In0.8125Ga0.1875As0.8125P0.1875/In0.6875Ga0.3125As on GaAs(001) by ML-HSE06 + SOC (remark: this method failed a lab check) -> CBO (In₀.₆₈₇₅Ga₀.₃₁₂₅As relative to In₀.₈₁₂₅Ga₀.₁₈₇₅As₀.₈₁₂₅P₀.₁₈₇₅) -0.04 eV
AlGaAs (43.75% Al)–ZnSTe (43.75% Te) heterointerface (substrate: In₀.₆₈₇₅Al₀.₃₁₂₅P(001)) by ML-HSE06 + SOC (remark: this method failed a lab check) -> CBO (ZnS₀.₅₆₂₅Te₀.₄₃₇₅ relative to Al₀.₄₃₇₅Ga₀.₅₆₂₅As) 0.08 eV
Si0.875Sn0.125/Si0.1875Ge0.8125 on Si(001) by ML-HSE06 + SOC (remark: this method failed a lab check) -> CBO (Si₀.₁₈₇₅Ge₀.₈₁₂₅ relative to Si₀.₈₇₅Sn₀.₁₂₅) 0.34 eV
AlAs/In0.5Ga0.5As0.125P0.875 on InP(001) by ML-HSE06 + SOC (remark: this method failed a lab check) -> CBO (In₀.₅Ga₀.₅As₀.₁₂₅P₀.₈₇₅ relative to AlAs) -0.18 eV
AlGaP (81.25% Al)–InAlAs (62.5% In) heterointerface (substrate: GaAs(001)) by ML-HSE06 + SOC (remark: this method failed a lab check) -> CBO (In₀.₆₂₅Al₀.₃₇₅As relative to Al₀.₈₁₂₅Ga₀.₁₈₇₅P) 0.15 eV
InAlAs (12.5% In)–InAlAs (81.25% In) heterointerface (substrate: InP(110)) by ML-HSE06 + SOC (remark: this method failed a lab check) -> CBO (In₀.₈₁₂₅Al₀.₁₈₇₅As relative to In₀.₁₂₅Al₀.₈₇₅As) -0.63 eV
AlAsP (62.5% P)–In₀.₀₆₂₅Al₀.₀₆₂₅Ga₀.₈₇₅As heterointerface (substrate: In₀.₂₃₂₅Ga₀.₇₆₇₅As(001)) by ML-HSE06 + SOC (remark: this method failed a lab check) -> CBO (In₀.₀₆₂₅Al₀.₀₆₂₅Ga₀.₈₇₅As relative to AlAs₀.₃₇₅P₀.₆₂₅) 0.05 eV
In0.375Al0.25Ga0.375P/Zn0.375Cd0.125Mg0.5S on GaAs(001) by ML-HSE06 + SOC (remark: this method failed a lab check) -> CBO (Zn₀.₃₇₅Cd₀.₁₂₅Mg₀.₅S relative to In₀.₃₇₅Al₀.₂₅Ga₀.₃₇₅P) -0.03 eV